Machine-learning estimates, not calculations

Compound; Space group; System; Method; Result
In2O3; Ia-3; C migration by the interstitial mechanism, bixbyite, charge 0; ML-estimated r2SCAN; rate-limiting migration barrier 2.12 eV
GaAs; -; Br_int in charge state +3, zinc-blende; ML-predicted HSE06; hopping barrier for long-range diffusion 1.69 eV
SnO; P4/nmm; I migration by the vacancy mechanism, tetragonal, on O's site, paired with a vacancy of O, charge +1; ML-estimated HSE06; migration barrier 2.28 eV
GaSb; F-43m; -3 state of Y on Ga moving with a neighbouring V_Ga, zinc-blende; ML-r2SCAN; migration barrier 2.21 eV
ZnO; P63mc; migration of interstitial Sn, wurtzite, charge 0; ML-r2SCAN; migration barrier 0.83 eV
CaF2; Fm-3m; Pd interstitial with charge 0, fluorite-type; ML-estimated r2SCAN; kinetic barrier to long-range diffusion 0.82 eV
zinc-blende ZnS; -; Ta in interstitial configuration [+2]; ML-r2SCAN; migration barrier 1.01 eV
C; Fd-3m; vacancy-mediated molybdenum diffusion, diamond-cubic, on C's site, paired with a vacancy of C, charge +2; ML-HSE06; kinetic barrier to long-range diffusion 9.53 eV
Y3Al5O12; -; Fe atom at an interstitial site in the +1 charge state, garnet; ML-r2SCAN; hopping barrier for long-range diffusion 0.43 eV
BN; P63/mmc; interstitial Cr atoms carrying total charge +1, hexagonal; surrogate r2SCAN; energy barrier for diffusion (excluding formation) 0.38 eV
SiO2; -; N_int carrying total charge 0, α-quartz; ML-predicted r2SCAN; migration barrier 1.34 eV
GeO2; P3121; -3 state of N interstitial, α-quartz; surrogate r2SCAN; diffusion barrier 1.64 eV
rutile SnO2; -; Mn atom at an interstitial site carrying total charge +1; surrogate r2SCAN; hopping barrier for long-range diffusion 0.67 eV
silicon; -; vacancy-assisted F on Si sites (with V_Si), q = 0; ML-predicted r2SCAN; migration barrier 2.18 eV
CdTe; F-43m; Co migration by the interstitial mechanism, zinc-blende, charge +1; estimated r2SCAN; migration energy 0.44 eV
zinc-blende GaP; -; Pd interstitial carrying total charge +2; surrogate HSE06; rate-limiting migration barrier 0.86 eV
Al2O3; -; W_Al-V_Al pair with charge 0, corundum; ML-predicted HSE06; migration enthalpy 3.01 eV
La2O3; P-3m1; migration of interstitial Cd, hexagonal, charge 0; ML-estimated HSE06; migration barrier 0.7 eV
TiO2; I41/amd; vanadium migration by the interstitial mechanism, anatase, charge +2; ML-r²SCAN; migration barrier 1.15 eV
IGZO (InGaZnO4); P2/m, monoclinic; vanadium hopping between interstitial positions, ordered crystalline, triply positive; ML-estimated r2SCAN; migration barrier 1.14 eV
Ge; -; interstitially diffusing C carrying total charge +2, diamond-cubic; surrogate r2SCAN; activation energy for migration 0.66 eV
ZrO2; -; -4 state of the Si_Zr–V_Zr complex, tetragonal; ML-predicted r2SCAN; migration energy 3.5 eV
TiN; Fm-3m; Sc hopping via vacancies, rock-salt, on Ti's site, paired with a vacancy of Ti; ML-estimated r2SCAN; hopping barrier for long-range diffusion 4.05 eV
SiGe, ordered as zinc blende (the real alloy is random); -; Fe(i) in the +2 charge state; ML-r2SCAN; migration enthalpy 0.65 eV
Si2N2O; Cmc21; interstitial Cu diffusion, orthorhombic, charge +2; ML-r2SCAN; activation energy for migration 0.46 eV
bixbyite Y2O3; -; interstitial F atom in charge state +1; ML-HSE06; rate-limiting migration barrier 2.44 eV
4H-SiC; -; vacancy-mediated Hf_Si (V_Si partner) [-2]; ML-estimated HSE06; migration barrier 3.67 eV
InP; F-43m; Ge(i) [0], zinc-blende; ML-predicted HSE06; diffusion barrier 0.8 eV
LaAlO3; R-3c; migration of interstitial nitrogen, rhombohedral, charge -3; ML-estimated r2SCAN; migration energy 1.7 eV
zinc-blende ZnTe; -; H on interstitial sites carrying total charge +1; ML-estimated HSE06; energy barrier for diffusion (excluding formation) 0.57 eV
ZnSe; F-43m; Si migration by the vacancy mechanism, zinc-blende, on Se's site, paired with a vacancy of Se, charge 0; surrogate r2SCAN; migration energy 1.85 eV
AlN; -; 0 state of Mn interstitial, wurtzite; ML-estimated r2SCAN; migration barrier 1.2 eV